Rough figures, taken from calculations and perturbed at random

Cu2O (Pn-3m), N on O's site next to a vacancy of O; approximate HSE06 (remark: at or just beyond a band edge in HSE06); (1+/0) thermodynamic transition level below the conduction band edge 2.02 eV
Ga1 P1, V_P–V_Ga; approximate HSE06; (0/2-) thermodynamic transition level below the conduction band edge 1.11 eV